Compound; Space group; Case; Functional; Remark; Result
CrK₃NO₃; R3c; Ni(K) defect; ML-hybrid DFT (HSE06); further charges may be stable; (+/0) thermodynamic transition level above the valence band edge 2.1 eV
C₃GaSc₃ (011); Pmma; -; ML-DFT (r2SCAN); -; γ_surf 1.5 J m⁻²
MgGeN₂ (magnesium germanium nitride); I4̄2d; B(Ge) defect; ML-hybrid DFT (HSE06); further charges may be stable; (0/-) thermodynamic transition level above the valence band edge 1.1 eV
Ge (110) contacted by Nb₃Te; -; -; ML-DFT (r2SCAN); -; interfacial energy σ 0.5 J m⁻²
I₈K₆Yb; Fm3̄m; -; ML-r2SCAN+rVV10; -; me* 0.4 mₑ
CuF₆Nb; P1̄; -; ML-r2SCAN+U; -; compression modulus 14 GPa
Bi₂Te₃ (dibismuth tritelluride); C2; temperature: 300; ML-r2SCAN+D4; -; r2SCAN-BTE orientationally averaged lattice thermal conductivity at room temperature in the isotopically pure limit 1.2 W/mK
6H-SiC (0001̄) contacted by ScIn₃; -; -; ML-DFT (r2SCAN); -; interfacial energy σ 1.3 J m⁻²
Ba₃Mo₂O₁₂Sr₃; P2₁/c; V(Sr)⁰ defect, strontium chemical potential at its upper limit; ML-DFT (r2SCAN); -; defect formation energy 8.0 eV
Ta2C on SiGe(001); -; -; ML-DFT (r2SCAN); -; interfacial energy σ 1.3 J m⁻²
wolframite-structured MgWO₄ (010)–Nb (110) interface; -; -; ML-r2SCAN+rVV10 with HSE06 band edges; -; n-type SBH 0.5 eV
AgBBaSe₃; P2₁; -; ML-hybrid DFT (HSE06); -; static k value 11
SrWO₄ (strontium tungsten oxide); P4/nbm; Cl(O) defect; ML-hybrid DFT (HSE06); further charges may be stable; (+/0) thermodynamic transition level above the valence band edge 3.6 eV
Ti15Nb2FeC8N10; I-4m2; -; ML-DFT (r2SCAN); -; compression modulus 284 GPa
junction between β-Al₀.₂₅In₀.₅Ga₁.₂₅O₃ and β-(AlₓGa₁₋ₓ)₂O₃ (x = 0.375) on a (010) β-Al₀.₇₅In₀.₂₅GaO₃ substrate; -; -; an ML model of a dielectric-dependent hybrid with spin–orbit coupling; this method failed a lab check; valence band step from β-Al₀.₇₅Ga₁.₂₅O₃ to β-Al₀.₂₅In₀.₅Ga₁.₂₅O₃ 0.1 eV
FSTi (001); Pmmn; -; ML-r2SCAN+rVV10; -; vacuum work function 5.3 eV
Ba₃CaGe₄O₁₂; C2/c; -; ML-DFT (r2SCAN); -; formation energy per atom -2.5 eV per atom
amorphous Si80Hf20 oxynitride with 46% N; -; -; ML-r2SCAN with HSE06's shift; "a learned potential made the glass; this method failed a lab check"; estimated Tauc optical gap 4.2 eV
I41/amd YSi2(001) on P-3m1 SnS2(0001); -; -; ML-r2SCAN+rVV10; this method failed a lab check; work of separation (WoS) 0.8 J m⁻²
AgGaMg₂Te₄; I4̄2m; Nᵢ defect; an ML model of the study of a defect (r2SCAN+rVV10, against HSE06's band edges); further charges may be stable; E_f(defect) at EF = (EV + EC)/2 for the most favorable chemical potentials 3.5 eV
Mo₆S₈Zr; P1̄; -; ML-hybrid DFT (HSE06); -; estimated Eg 0.9 eV
AuNb gate on a-ZrO₂; -; -; ML-DFT (r2SCAN); a learned potential made the glass; W_sep (unrelaxed) 1.6 J m⁻²
CuS₄TaTl₂; C2/c; -; ML-DFT (r2SCAN); -; high-frequency dielectric constant ε∞ (r2SCAN) 6.5
MoO2Cl2; Cm; interstitial O; ML-r2SCAN with HSE06 band edges; further charges may be stable; (0/-) thermodynamic transition level above the valence band edge 2.5 eV